Q: What does ML-r²SCAN give for the (101) face of ZrSn (C2/c)?
A: The E_surf is 1.01 J m⁻².